Surrogate-model predictions

Within ML-r2SCAN+rVV10, orthorhombic AlGaN2 (100) [wurtzite (11-20)]/orthorhombic Sr3P4 (010) is found to have a work of separation W_sep of 0.9 J/m².

Within ML-r2SCAN+rVV10, trigonal Ti2O (01-11)/hexagonal Sr (10-11) is found to have a work of separation W_sep of 1.3 J/m².